| Compound | Symmetry | System | Functional | Remark | Result |
|---|---|---|---|---|---|
| a-Ga20Ge24S51Sc5 | - | - | ML-hybrid DFT (HSE06) | a learned potential made the glass | predicted E_g (without band tails) 2.4 eV |
| Th2C2Sb | No. 15 | - | ML-DFT (r2SCAN) | - | plasma energy ħω_p 1.8 eV |
| rocksalt aluminium nitride | - | C at the N position (C_{N}) | ML-hybrid DFT (HSE06) | further charges may be stable | (−/0) level relative to the valence band maximum 0.8 eV |
| Pnnm Pd2B(010) on P213 RuSi(110) | - | - | ML-r2SCAN+rVV10 with HSE06 band edges | this method failed a lab check | barrier height Φ_Bn 0.4 eV |
| RbMgI2Br | No. 8 | - | ML-r2SCAN+rVV10 | - | predicted VBM–CBM gap 3.8 eV |
| divanadium pentoxide | No. 62 | Mo at the vanadium position (Mo_{V}) | ML-hybrid DFT (HSE06) | further charges may be stable | (0/+) level relative to the valence band maximum 2.7 eV |
| ScSi | Pnma | (011) surface | ML-DFT (r2SCAN) | - | E_vac − E_F 3.4 eV |
| Li3Cd2SiAs | No. 115 | - | ML-hybrid DFT (HSE06) | - | ε_inf 13 |
| CsPb26HSe26 | Fm-3m | - | ML-r2SCAN and r2SCAN+rVV10 | - | ε_inf 16 |
| Cu3VTe2Se2 | Cmm2 | - | ML-r2SCAN+rVV10 | - | isotropic average of the lattice thermal conductivity tensor at 300 K without isotopic disorder (phonon Boltzmann equation, r2SCAN meta-GGA) 7 W m⁻¹ K⁻¹ |
| Nd2Ni2In(105) surface | No. 141 | - | ML-RPBE | - | E_ad of N using RPBE -0.8 eV |
| BaxSr1−xTiO3 (x = 0.5)/KNbxSb1−xO3 (x = 0.25) heterostructure, coherently strained to (001)-oriented PrScO3 | - | - | an ML model of a dielectric-dependent hybrid + spin-orbit coupling | this method failed a lab check | CBM of KNb0.25Sb0.75O3 relative to Ba0.5Sr0.5TiO3 -1.0 eV |